These calculated values have been blurred a little, so none is exact

4H-silicon carbide, Ge$_{\mathrm{Si}}$-P$_{\mathrm{Si}}$ complex by approximate HSE06 → binding energy (positive if they attract) (Ge_Si(0) + P_Si(+1) → Ge_Si–P_Si(+1)) 0.17 eV
wurtzite gallium nitride, C$_{\mathrm{Ga}}$-Mg$_{\mathrm{Ga}}$ complex by approximate HSE06 → binding energy (positive if they attract) (C_Ga(+1) + Mg_Ga(-1) → C_Ga–Mg_Ga(0)) 0.71 eV
beta-gallium oxide, C$_{\mathrm{O}}$-F$_{\mathrm{O}}$ complex by approximate HSE06 (remark: C_O–F_O(+5) may not be converged) → binding energy (positive if they attract) (C_O(+4) + F_O(+1) → C_O–F_O(+5)) -1.08 eV
baddeleyite-type hafnium oxide, Ti$_{\mathrm{Hf}}$-O$_{\mathrm{i}}$ complex by approximate HSE06 → binding energy (positive if they attract) (Fermi level at the conduction band's bottom) -0.48 eV
alpha-quartz silica, F$_{\mathrm{O}}$-Mg$_{\mathrm{Si}}$ complex by approximate HSE06 → binding energy (positive if they attract) (F_O(+1) + Mg_Si(-2) → F_O–Mg_Si(-1)) 4.55 eV
diamond cubic silicon (space group #227), Au$_{\mathrm{Si}}$-F$_{\mathrm{i}}$ complex by approximate HSE06 → binding energy (positive if they attract) (between neutral defects) 1.16 eV